Estimates, from a fitted model

Columns: ML-estimated C44 [GPa]; ML-estimated total thermal conductivity [W m⁻¹ K⁻¹]; ML-estimated volume per atom [Å³]
Dy0.3Xe0.7 is 6.7 4.52 46.8
cubic CdF1.98Cl0.02 (Fm-3m, #225) is 21.7 3.73 13.16
Rb4Mn2GeIF13 is 16.3 0.90 17.48
PrAu3F12 is 8.3 1.15 16.04
CrPtPd is 121 35.8 14.29
LiSb4F13 is 15.0 0.85 15.47
VTi8 is 47.2 11.9 17.15
GdNi2N2Na is 37.1 14.4 14.42
Cr0.874V0.076O is 63 4.94 10.31
Ba0.5Eu0.5Te is 14.5 1.77 39.0
Rh0.05Co0.95 is 106 105 11.27
TiFe12 is 106 24.0 12.18
Sr0.99Zn0.01 is 9.4 44.3 56.2
YbHf4 is 46.7 12.0 24.6
Yb0.25Gd0.75VO4 is 47.7 5.7 13.68
Sn0.99Pb0.01 is 24.4 46.4 28.5
SrYb2Cl8 is 14.3 0.89 25.6
Rb0.61Ag0.39Cl is 4.96 0.59 29.4
Sr(HO)2 is 12.0 8.1 11.96
BaHI0.71Br0.29 is 17.6 1.16 28.1
RbCl0.2F0.8 is 8.3 1.42 25.6
Co3Al2(GeS4)3 is 25.4 2.22 19.57
cubic Eu3P5O12 (I-43m, #217) is 26.0 2.75 15.02
ErV0.95P0.05O4 is 48.9 6.9 13.08
CsTiBr5 is 5.1 0.442 34.5
Pd3.19Pt0.81 is 79 61 14.79
Rb3Mn2I7 is 4.04 0.64 41.9
Cu3As0.5N0.5 is 29.4 8.7 13.43
Pb5PrRh is 20.3 14.9 26.7
SiF is 13.7 5.5 16.74
EuAl2V3O12 is 55 3.54 12.63
KFe4F10 is 25.7 2.28 13.08